According to ML-DFT (r2SCAN), cubic HfW₃ (Pm3̄m) has a reflectance dip wavelength of 445 nm. At the ML-DFT (r2SCAN) level, trigonal Mg₂Zn₂InCuAg₄ (P3m1) shows a reflectance dip wavelength of 613 nm. At the ML-DFT (r2SCAN) level, cubic Zn₆Pt₇Al₁₆ (Fm3̄m) shows a reflectance dip wavelength of 587 nm. At the ML-DFT (r2SCAN) level, orthorhombic SrAuZnSn (Pmmm) shows a reflectance dip wavelength of 499 nm. According to ML-DFT (r2SCAN), tetragonal Rh₂TaAl (I4/mmm) has a reflectance dip wavelength of 630 nm. According to ML-DFT (r2SCAN), cubic FeNiIrGa (F4̄3m) has a reflectance dip wavelength of 588 nm. According to ML-DFT (r2SCAN), orthorhombic CaMn₁₁Ag₃Pd₂₀ (Immm) has a reflectance dip wavelength of 589 nm. At the ML-DFT (r2SCAN) level, LiZr3O4 (Pm-3n) shows a reflectance dip wavelength of 510 nm. According to ML-DFT (r2SCAN), rhombohedral Zr₂IrN (R3̄m) has a reflectance dip wavelength of 529 nm. At the ML-DFT (r2SCAN) level, Ti6AuCd5 (P2/m) shows a reflectance dip wavelength of 519 nm. At the ML-DFT (r2SCAN) level, SrCaAl2 (Cmcm) shows a reflectance dip wavelength of 430 nm. According to ML-DFT (r2SCAN), cubic PdPtScZn (F4̄3m) has a reflectance dip wavelength of 444 nm. According to ML-DFT (r2SCAN), rhombohedral HfPdC₂ (R3̄m) has a reflectance dip wavelength of 449 nm. According to ML-DFT (r2SCAN), tetragonal RhAu₄Al₅ (P4/mmm) has a reflectance dip wavelength of 559 nm. At the ML-DFT (r2SCAN) level, rhombohedral Ti₄Fe₃Ir₂Sb₃ (R3m) shows a reflectance dip wavelength of 520 nm. At the ML-DFT (r2SCAN) level, tetragonal Ca₁₅Mg₃Fe₁₈Ni₁₈Sn₂ (I4/mmm) shows a reflectance dip wavelength of 489 nm. At the ML-DFT (r2SCAN) level, Ni2FeS3 (Pnma) shows a reflectance dip wavelength of 537 nm. At the ML-DFT (r2SCAN) level, hexagonal PrInPd (P6̄2m) shows a reflectance dip wavelength of 446 nm. At the ML-DFT (r2SCAN) level, orthorhombic Y₁₂Cu₄Te₇Rh₃Se₈ (Pbcm) shows a reflectance dip wavelength of 558 nm. According to ML-DFT (r2SCAN), tetragonal La₂ZnMg₃Co₄ (P4̄m2) has a reflectance dip wavelength of 508 nm. According to ML-DFT (r2SCAN), trigonal ScTi₉Sb₃S₉ (P3̄1m) has a reflectance dip wavelength of 463 nm. At the ML-r²SCAN+rVV10 level, monoclinic Sc₃Se₄ (C2/m) shows a reflectance dip wavelength of 725 nm. At the ML-DFT (r2SCAN) level, hexagonal La₄Ga₁₂Pd₃Pt₃ (P6̄2m) shows a reflectance dip wavelength of 460 nm. At the ML-DFT (r2SCAN) level, hexagonal InCuAgIr (P6₃/mmc) shows a reflectance dip wavelength of 492 nm.